Estimates, from a fitted model

# ML-estimated melting point [kelvin]; ML-estimated volume per atom [Å^3]; ML-estimated enthalpy of formation ΔH_f [eV per atom]; ML-estimated bulk modulus [GPa]
Ni1.47Ir0.53, 1700 11.88 0.01 230
Nd0.81Ho0.19, 1300 33.1 -0.05 34
YbNa5GeSbAs3, 1100 25.4 -0.64 31
K4Mn2CdI10, 710 39.4 -1.2 14
HfBr4, 680 32.7 -1.6 12
Nd26Fe8In9, 1000 27.8 -0.32 51
TeBr, 480 33.5 -0.25 16
GdC, 2100 17.66 -0.46 100
GdEuO3, 2400 14.67 -3.6 140
CaCl3Na, 850 25.5 -2.5 25
Zr19Sm10, 1500 26.4 -0.05 64
Be12Mn, 1700 8.39 -0.08 130
Ti0.4Mn2.6, 1500 12.81 -0.14 120
SrAs2, 1300 25.9 -0.8 42
DyK3Cl6, 1000 31.0 -2.4 17
SnS0.07Te0.93, 1000 31.4 -0.32 38